Values estimated by a neural network for materials that may not exist (not simulated directly)

La2Cu9Sr(001) in I41/amd
functional: ML-r²SCAN
surface formation energy: 1.0 J/m²

Mo6CuLi11O24 in P1
functional: ML-HSE06
predicted bandgap: 3.2 eV

CoCd3F8 in P1
functional: ML-r2SCAN+U and HSE06
static dielectric constant: 8

crystalline Zn3Os/a-HfSiO4, interfacial oxygen 2 nm⁻²
functional: ML-r²SCAN
remark: a learned potential made the glass
work of separation W_sep without relaxation: 1.3 J/m²

Pd2Ni3Cu2Co2Fe3 in Imma
functional: ML-r²SCAN
predicted bandgap: 0.0 eV

zirconium titanate (ZrTiO4) in I41md, (110)-oriented surface, from the bulk band edges
functional: ML-HSE06
E_vac − E_VBM: 8.3 eV

Si13H11NNiO6 in P-1
functional: ML-r2SCAN+rVV10
predicted bandgap: 1.4 eV

junction between β-(Al0.75In0.25)2O3 and β-AlGaO3 on β-In0.25Ga1.75O3(001)
functional: an ML model of a dielectric-dependent hybrid + spin-orbit coupling
remark: this method failed a lab check
Ec(β-AlGaO3) - Ec(β-Al1.5In0.5O3): 0.0 eV

cubic potassium selenide (111) covered by cubic MgAg(110)
functional: ML-r2SCAN+rVV10 with HSE06 band edges
remark: this method failed a lab check
Schottky barrier to the conduction band: 1.1 eV

GaTi4Pu3TeO7 in P-4m2
functional: ML-HSE06
predicted bandgap: 0.0 eV

calcium pyrovanadate (Ca2V2O7) in C2/c, v_V⁰ defect, under vanadium-rich conditions
functional: ML-r²SCAN
formation energy E_f: 12.1 eV

HgCdSc8As8Se2 in P1, Cd–Sc antisite pair, charge: 0
functional: ML-r2SCAN+rVV10
formation energy of a pair of neighbouring anti-site defects: 0.7 eV